The following values are all machine-learning estimates of the named functional's results, rather than calculations or measurements. Some random noise has been added.

In the case of a film of Sn(100) on MoSi-ended A15-type Mo3Si(001) with N at 0.70 monolayer coverage at the interface (remark: this method has passed no lab check, and failed one on pairs that react), the interfacial work of separation from estimated r2SCAN+rVV10 is 1.1 J/m².
For a system consisting of Ge (Fd-3m) containing interstitial Ni attached to a vacant site bordered by four S in substitutional positions (remark: all defects neutral), the estimated HSE06 interstitial-to-cluster binding energy is 1.0 eV.
In the estimated r2SCAN description of one S atom in place of a host Si atom sitting between the NiSb (NiAs type) film and the Si(001) surface (remark: an idealized interface), the bulk-to-interface segregation energy is -1.77 eV.
In the estimated HSE06 description of Cd occupying one Si site next to Pt occupying one Si site in Si (Fd-3m), the defect-pair binding energy (all species neutral, positive for attraction) is 0.7 eV.
In the estimated HSE06 description of a substitutional O atom with substitutional F as its nearest neighbour in Ge (Fd-3m), the binding energy (drop in energy from two distant neutral defects to one neutral pair) is about 1.8 eV.
For substitutional C on the As site directly beside the Mo_i defect in In0.5Ga0.5As, with In and Ga in alternate (001) planes (the real alloy is mostly random), the pair binding energy (energy of the isolated neutral defects minus that of the neutral pair) at the estimated HSE06 level of theory is 1.1 eV.
Checked the estimated r2SCAN work of separation after relaxation for the interface between Pt(111) and β-gallia-type Ga2O3(100) containing Mn at an areal density of 2.8 nm^-2 (remark: not checked against measurements) and got 0.8 J/m².
Property: film-substrate work of separation (including relaxation, with the impurity remaining on the surface where it is more stable); system: a film of W(110) on fluorite-type ThO2(111) with Zr at 2/3 monolayer coverage at the interface (remark: not checked against measurements); estimated r2SCAN value: 1.3 J/m2.
At the estimated r2SCAN+rVV10 level, the interfacial work of separation for the Pb(001)-on-C40-type TaSi2(10-11) interface carrying a sheet density of 6.3e14 S atoms per cm² (remark: this method has passed no lab check, and failed one on pairs that react) is 0.5 J/m2.
The estimated HSE06 functional places the binding energy for the nearest-neighbour configuration of one Al atom in an interstitial position and one Al atom in place of a host Ga atom in zinc-blende GaP (remark: all defects neutral) at 0.4 eV.
In the case of S occupying one Ge site placed at the Rh2Sn-on-Ge(001) interface (remark: an idealized interface), the dopant segregation energy from estimated r2SCAN is -1.93 eV.
[estimated r2SCAN+rVV10] The film-substrate work of separation (including relaxation, with the impurity remaining on the surface where it is more stable) for TiSi2(111) (C54 structure) covered first with S at 7.8 atoms per nm² and then with CoAl(110) (remark: this method has passed no lab check, and failed one on pairs that react) is 1.3 J/m2.
